# Values estimated by a neural network for known or invented materials (not calculations)

We ran ML-r²SCAN+rVV10 on body-centered cubic W(110)/Ge4As2Te7(0001) (remark: this method failed a lab check) and found that its W_sep is 2.09 J m-2.
We ran ML-r²SCAN+rVV10 on SnO2(100)/ZnTe(110) (remark: this method failed a lab check) and found that its W_sep is 0.59 J m-2.